Properties predicted by machine learning for materials that may not exist (not first-principles results):

formula; space group; theory; remark; result
amorphous SiO2/HfO2 stack with an oxide layer whose cations are 75% tantalum and 25% terbium; -; ML-r²SCAN; "a learned potential made the glass; this method failed a lab check; the HfO2 is largely crystalline"; ΔVt -0.156 V
GaCaClO6; P-31c; ML-r²SCAN; -; CBM effective mass 0.81 mₑ
β-Al0.75In0.25GaO3/β-Al0.5Ga1.5O3 on β-Al1.25In0.25Ga0.5O3(−201); -; an ML model of a dielectric-dependent hybrid + spin-orbit coupling; this method failed a lab check; CBO (β-Al0.5Ga1.5O3 − β-Al0.75In0.25GaO3) -0.17 eV
CoSiF6·6H2O; P-1; ML-r2SCAN+U; -; mh* 32.0 mₑ